Estimates from a network trained on simulations for known or invented materials (not calculations):

Formula, Symmetry, Functional, Total (electronic + ionic) dielectric constant
Gd2AlCrO6, No. 146, ML-r²SCAN+U and HSE06, 18.8
BeSnGe3O9, P63/m, ML-r²SCAN and r²SCAN+rVV10, 7.0
Bi2W3O12, No. 230, ML-PBE0, 18.2
PtP2O6, Pmna, ML-DFT (r2SCAN), 4.65
Na3Al3Cu5O14, No. 212, ML-r²SCAN+U and HSE06, 10.8
Ca4PrO(BO3)3, Cm, ML-DFT (r2SCAN), 11.0
Be3Mn2O7, No. 36, ML-r²SCAN+U and PBEsol+U, 15.3
CuSrP2O7, No. 2, ML-r²SCAN and HSE06, 7.5
KNa2Mn4O8, No. 2, ML-r²SCAN+U and PBEsol+U, 12.4
SrAg2O2, No. 141, ML-DFT (r2SCAN), 19.4
Li18Mn3In2CuO16, No. 227, ML-DFT (r2SCAN), 11.9
sodalite-type Mg4P6N12S, -, ML-DFT (r2SCAN), 7.2
AgTcO4·3H2O, No. 186, ML-r²SCAN and r²SCAN+rVV10, 7.1
LaHgF6, No. 148, ML-r²SCAN and HSE06, 10.0
KCaNb2O6F, No. 74, ML-r²SCAN and HSE06, 32.8
Mg4O3S, No. 156, ML-r²SCAN+rVV10, 6.6